Estimates for ideal, clean interfaces

- Nb3Te4(10-10)/NdGa2(0001): surrogate r²SCAN+rVV10 ideal work of separation 1.8 J/m2
- In2Si2O7(010)/P(010): surrogate r²SCAN+rVV10 ideal work of separation 0.62 J/m2